compound; symmetry; system; functional; remark; result
Cr₄O₁₂TeW; P2₁/c, no. 14; -; ML-r2SCAN+U+rVV10; without LO-TO splitting; ω_max(Γ) 848 1/cm
NaSb3Te2; P-3m1; Na migration by the interstitial mechanism, charge: 1, path: the easiest; ML-HSE06 on a learned potential's paths; -; E_mig 0.3 eV